Rough figures, taken from calculations and perturbed at random

| Compound | Symmetry | Case | Functional | Result |
|---|---|---|---|---|
| baddeleyite-type HfO2 | - | Sc on Hf's site next to Zr on Hf's site | approximate HSE06 | binding energy (positive if they attract) (between neutral defects) -0.76 eV |
| monoclinic ZrO2 | P21/c | complex of substitutional aluminum on the zirconium sublattice and a nitrogen atom occupying an oxygen site | approximate HSE06 | association energy for Al_Zr(-1) + N_O(+4) → Al_Zr–N_O(+3) 2.98 eV |